Rough figures, taken from calculations and perturbed at random.

System: Mg migration by the vacancy mechanism in YOF (R-3m, rhombohedral, on Y's site, paired with a vacancy of Y, charge -4) (remark: 1 of the search's elastic bands or relaxations gave no result, which could hide a lower path; The guest and the vacancy have formal charges of one sign, so they may repel, and be kept together only by the definition); functional: approximate r2SCAN; three-dimensional diffusion barrier (upper limit): 3.59 eV.
With approximate r2SCAN, the three-dimensional diffusion barrier (upper limit) for diffusion of interstitial W in α-quartz GeO2 (doubly positive) (remark: r2SCAN's barrier changed by +0.51 eV from the smaller supercell to the larger, so it may not be converged in the cell's size; In r2SCAN a form with the displaced host atom further from the guest, or the host further rearranged, lies up to 0.1 eV below the lowest compact form) is 2.4 eV.
Going by approximate r2SCAN, the three-dimensional diffusion barrier (upper limit) for diffusion of interstitial K in zircon-type ZrSiO4 (singly positive) should be about 2.11 eV.
In the approximate r2SCAN description of diffusion of interstitial Ag in polar orthorhombic HfO2 (singly positive), the three-dimensional diffusion barrier (upper limit) is 2.17 eV.
Result for diffusion of N-site S via N vacancies in orthorhombic Si2N2O (doubly positive) (remark: At the highest saddle the closed shell isn't the lowest electronic state), approximate r2SCAN level, two-dimensional migration barrier ΔEm in the (1 0 0) plane (upper limit): 4.3 eV.
The approximate r2SCAN result for the two-dimensional migration barrier ΔEm in the (1 0 0) plane (upper limit) of diffusion of O-site N via O vacancies in θ-Al2O3 (singly positive) is 3.5 eV.
The value we adopt for the approximate r2SCAN three-dimensional diffusion barrier (upper limit) of diffusion of interstitial He in rhombohedral YOF (net charge 0) is about 2.07 eV.
Approximate r2SCAN three-dimensional diffusion barrier (upper limit) for diffusion of Ti-site Au via Ti vacancies in hcp Ti: 1.34 eV.
For diffusion of interstitial Ru in ordered zincblende InGaAs2 (doubly positive) (remark: At the highest saddle the closed shell isn't the lowest electronic state; If the spin changes on the way, to 2 unpaired electrons, the barrier in r2SCAN could be as low as 0.74 eV; If the spin changes on the way, to 2 unpaired electrons, the barrier in HSE06 could be as low as 0.81 eV), approximate r2SCAN gives the three-dimensional diffusion barrier (upper limit) as 1.19 eV.
Within approximate r2SCAN, the three-dimensional diffusion barrier (upper limit) for P migration by the interstitial mechanism in GaN (P63mc, wurtzite, charge -1) (remark: In r2SCAN a form with the displaced host atom further from the guest, or the host further rearranged, lies up to 0.5 eV below the lowest compact form) comes to 1.83 eV.
If approximate r2SCAN is used for diffusion of interstitial As in α-quartz SiO2 (singly negative), the resulting three-dimensional diffusion barrier (upper limit) is about 1.4 eV.
The approximate r2SCAN value of the three-dimensional diffusion barrier (upper limit) for diffusion of Al-site Sc via Al vacancies in θ-Al2O3 (triply negative) is about 3.10 eV.
The approximate r2SCAN data give the three-dimensional diffusion barrier (upper limit) for diffusion of O-site N via O vacancies in garnet Y3Al5O12 (singly negative) (remark: At the highest saddle the closed shell isn't the lowest electronic state) as 4.1 eV.
System: diffusion of interstitial Fe in corundum Al2O3 (doubly positive) (remark: At the highest saddle the closed shell isn't the lowest electronic state; If the spin changes on the way, to 4 unpaired electrons, the barrier in r2SCAN could be as low as 3.06 eV; If the spin changes on the way, to 4 unpaired electrons, the barrier in HSE06 could be as low as 2.54 eV; If the spin changes on the way, to 2 unpaired electrons, the barrier in r2SCAN in the smaller cell could be as low as 3.61 eV); functional: approximate r2SCAN; three-dimensional diffusion barrier (upper limit): about 5.1 eV.
The approximate r2SCAN value of the three-dimensional diffusion barrier (upper limit) for Zr migration by the interstitial mechanism in YOF (R-3m, rhombohedral, charge +4) (remark: In r2SCAN the search met a form with two or more host atoms on other elements' sites, 3.4 eV under the path's top; The lowest form's or the saddle's largest moves, in the smaller cell and then in HSE06, add up to over 0.8 Å, so HSE06's value is less sure) is 5.3 eV.
Within approximate r2SCAN, the three-dimensional diffusion barrier (upper limit) for diffusion of interstitial Pd in rutile GeO2 (doubly positive) comes to about 1.6 eV.
